Crystal; Symmetry; Case; Theory; Remark; Result
glassy Al0.59B0.41O1.186N0.209; -; -; ML-r2SCAN; a learned potential made the glass; static dielectric constant 6.9
glassy (HfO2)0.53(WO3)0.47; -; -; ML-r2SCAN+rVV10; a learned potential made the glass; Young's modulus 67 GPa
ZrPa3N; Pm-3m, No. 221; -; ML-r2SCAN; -; plasma frequency 4.7 eV
junction between PbTiO3 and BaZrO3, strained to Ba0.5Ca0.5HfO3 (001); -; -; an ML model of a dielectric-dependent hybrid+SOC; this method failed a lab check; electron barrier from the first layer into the second 1.7 eV
junction between NaSbO3 and KTa0.75Nb0.25O3, strained to NdScO3 (001); -; -; an ML model of a dielectric-dependent hybrid+SOC; this method failed a lab check; electron barrier from the first layer into the second 1.1 eV
glassy (ZrO2)0.62(TiO2)0.32(BaO)0.06; -; -; ML-r2SCAN; a learned potential made the glass; static dielectric constant 24
amorphous Ge43As17Se19Te21; -; -; ML-r2SCAN+D3; a learned potential made the glass; formation energy 0.0 eV/atom
glassy Sn23Ge57Te20; -; -; ML-r2SCAN+rVV10; a learned potential made the glass; formation energy 0.1 eV/atom
junction between K0.5Ag0.5NbO3 and SrSn0.75Ti0.25O3, strained to NdGaO3 (001); -; -; an ML model of a dielectric-dependent hybrid+SOC; this method failed a lab check; hole barrier from the first layer into the second 1.0 eV
Sc3Y4Te8; I4/mmm, No. 139; -; ML-r2SCAN; -; shear modulus 33 GPa
Y3GeSe2; Immm; (121) surface; ML-r2SCAN; -; surface energy 0.7 J/m2
Ir6Ru3Co2; P-1, No. 2; -; ML-r2SCAN; -; predicted band gap 0.0 eV
PtMgScY; P4mm, No. 99; -; ML-r2SCAN; -; shear modulus 31 GPa
F-43m GaN(110)/C2/m MgV2O6(10-1) stack; -; -; ML-r2SCAN+rVV10; this method failed a lab check; work of separation 1.1 J/m²
Fm-3m Pt(100)/P-3m1 Ba3MgNb2O9(0001) interface; -; -; ML-r2SCAN+rVV10 with HSE06 band edges; this method failed a lab check; electron barrier 1.7 eV
LiTiCoGe; F-43m; -; ML-r2SCAN+rVV10; -; electron effective mass 2.7 m_e